MgRuF₆ [R-3, No. 148] by ML-r2SCAN+U → compression modulus 28.7 GPa
Cs4Ba3LiBi2Pb5 [Pbcm] by ML-r2SCAN → compression modulus 16.4 GPa